Rough figures, taken from calculations and perturbed at random

Formula  Symmetry  System  Functional  Remark  Result
diamond cubic Si  Fd-3m  In on Si's site next to Sn on Si's site  approximate HSE06  -  transition level below conduction band (0/-1) 1.15 eV
HfZrO₄  Pc  carbon substituting for oxygen neighboring titanium substituting for hafnium, compositionally ordered alloy  approximate HSE06  the host may rearrange around C_O–Ti_Hf(+6); C_O–Ti_Hf(+6) may not be converged; the host may rearrange around C_O–Ti_Hf(+4)  transition level below conduction band (+6/+4) 3.49 eV
corundum (Al₂O₃)  -  titanium substituting for aluminum neighboring zirconium substituting for aluminum  approximate HSE06  -  transition level below conduction band (+2/+1) 4.56 eV
monoclinic HfO₂  -  lutetium substituting for hafnium neighboring lutetium substituting for hafnium  approximate HSE06  the host may rearrange around Lu_Hf–Lu_Hf(0)  transition level below conduction band (0/-2) 4.33 eV